Rough figures, taken from calculations and perturbed at random

According to approximate HSE06 hybrid DFT, La substituting for Hf in monoclinic HfZrO4 (HZO) (No. 7) (alloy in an ordered configuration) has an acceptor level (0/-1) above Ev of 0.9 eV. According to approximate HSE06 hybrid DFT, C substituting for Si neighboring a H interstitial defect in low quartz (silicon dioxide) has a transition level (+1/-1) above Ev of 5.44 eV. At the approximate HSE06 hybrid DFT level, Al substituting for Ga neighboring interstitial N in alpha-gallium(III) nitride shows a donor level (+1/0) above Ev of 1.94 eV. According to approximate HSE06 hybrid DFT, Nb substituting for Sn neighboring Zn substituting for Sn in cassiterite (stannic oxide) has an acceptor level (0/-1) above Ev of 1.05 eV. According to approximate HSE06 hybrid DFT, Mg substituting for Si neighboring Sc substituting for Si in 4H-silicon carbide (No. 186) has a double acceptor level (-1/-2) above Ev of 1.2 eV. At the approximate HSE06 hybrid DFT level, S on Ge's site next to Sb on Ge's site in diamond-cubic Ge (Fd-3m) (remark: at or just beyond a band edge in HSE06) shows a transition level (+1/-1) above Ev of 0.77 eV. At the approximate HSE06 hybrid DFT level, F substituting for S neighboring P substituting for S in molybdenite (molybdenum disulphide) (No. 194) (remark: F_S–P_S(-2) has its parts in two layers; at or just beyond a band edge in HSE06) shows a double acceptor level (-1/-2) above Ev of 1.33 eV. At the approximate HSE06 hybrid DFT level, Ge substituting for La neighboring a H interstitial defect in hexagonal lanthana (No. 164) (remark: the host may rearrange around Ge_La–H_i(0); the host may rearrange around Ge_La–H_i(-2)) shows a transition level (0/-2) above Ev of 3.47 eV.